Estimated by a model fitted to DFT

Cmcm NiB(110) on P4/nmm PbClF(001)
functional: ML-predicted r2SCAN+rVV10
remark: this method failed a lab check: work of separation
work of separation: 0.73 J/m²

CoAl(110) deposited on MoSi-terminated A15-structured Mo₃Si(001)
functional: ML-predicted r2SCAN+rVV10
remark: this method has passed no lab check, and failed one on pairs that react
work of separation: 4.06 J/m²